Neural-network predictions (not simulated directly)

At the ML-r2SCAN+rVV10 level, C7H5NdO7Se (P-1) shows a distance to the next conduction band of 0.11 eV.

According to ML-r2SCAN+rVV10, scheelite-type SrZnF4 has a distance to the next conduction band of 3.01 eV.

According to ML-DFT-r2SCAN, LuNbO4 (P2/c) has a distance to the next conduction band of 0.08 eV.

At the ML-DFT-r2SCAN level, CaZnF4 (P21/c) shows a distance to the next conduction band of 2.03 eV.

According to ML-r2SCAN+rVV10, C6H19N4O7P (P2_1) has a distance to the next conduction band of 0.01 eV.

According to ML-r2SCAN+rVV10, K2Tl4Sn6Te3Se6 (C2/m) has a distance to the next conduction band of 0.38 eV.

According to ML-DFT-r2SCAN, K2AgIn3F12 (R-3m) has a distance to the next conduction band of 3.12 eV.

According to ML-DFT-r2SCAN, Al2HgO(BO3)2 (R32) has a distance to the next conduction band of 3.33 eV.

At the ML-DFT-r2SCAN level, CsS2IO8 (Cmcm) shows a distance to the next conduction band of 0.15 eV.

According to ML-DFT-r2SCAN, BiScO2 (R-3m) has a distance to the next conduction band of 1.80 eV.

At the ML-DFT-r2SCAN level, Sr3Ti2O7 (Cmc2_1) shows a distance to the next conduction band of 0.03 eV.

At the ML-r2SCAN+rVV10 level, (NO2)ReO4 (C2/c) shows a distance to the next conduction band of 0.02 eV.

At the ML-DFT-r2SCAN level, Be35IrO36 (P3m1) shows a distance to the next conduction band of 1.31 eV.

According to ML-r2SCAN+rVV10, CsNaKH3 (P2_1/m) has a distance to the next conduction band of 0.39 eV.

At the ML-r2SCAN+rVV10 level, KGePt4Se4S3 (P-31m) shows a distance to the next conduction band of 0.46 eV.

At the ML-r2SCAN+rVV10 level, Cs3K2AuSn2 (R-3m) shows a distance to the next conduction band of 0.38 eV.